Estimates, from a fitted model

compound | ML-estimated bulk modulus [GPa]
TbCoSb is 97
Rh$_{6}$C$_{5}$ is 240
Cd$_{0.93}$Co$_{2.022}$Ga$_{0.0456}$In$_{0.0024}$O$_{3}$ is 160
Na3In2As3 is 34.1
S$_{5}$Pt$_{4}$ is 97
CuF is 62
Ca$_{5}$Ti$_{3}$Cl$_{4}$O$_{17}$ is 59
EuInSb$_{2}$O$_{8}$ is 165
Au$_{0.66}$Pd$_{0.34}$Te$_{2}$ is 49.9
PrZnO$_{3}$ is 158
Zn$_{1.824}$Ti$_{1.04}$Pt$_{0.096}$O$_{4}$ (Fd-3m) is 170
K(RhSb$_{3}$)$_{4}$ is 89
iridium trioxide (IrO$_{3}$) is 129
Te$_{0.923}$S$_{0.077}$ is 19.9
Be$_{13}$Lu is 121
Nb$_{3}$Ni is 204